Estimates, from a fitted model

For each compound: ML-estimated Young's modulus [GPa]; ML-estimated total thermal conductivity [W/(cm K)]; ML-estimated mean atomic volume [Å³]; ML-estimated energy of formation [eV/atom]; ML-estimated highest optical phonon frequency [cm^-1]
Cs2Sn2H2I4Cl2O 14.9, 0.0032, 33.3, -1.1, 1247
Zr0.1V0.9 (P63/mmc) 106, 0.12, 14.83, -0.05, 315
Er0.667Yb0.667Lu0.667Si1.95Ge0.05O7 194, 0.042, 12.55, -3.5, 1066
Mn2B2I 123, 0.09, 14.07, -0.37, 822
Ti3C (titanium carbide) (Pnma) 195, 0.13, 14.31, -0.56, 656
intermetallic Nb0.13Mn2.87 197, 0.054, 12.45, -0.07, 330
Rh23C6 (rhodium carbide) 276, 0.28, 12.30, 0.05, 520
Sr6BW3N9 116, 0.028, 16.10, -1.0, 1351
Fe0.28N0.72Ti 317, 0.15, 10.94, -1.4, 600
Se1.7In0.98Tm0.02 36.0, 0.012, 27.9, -0.60, 243
Ti2Al0.55Sn0.45C (titanium aluminum tin carbide) 253, 0.33, 14.24, -0.78, 638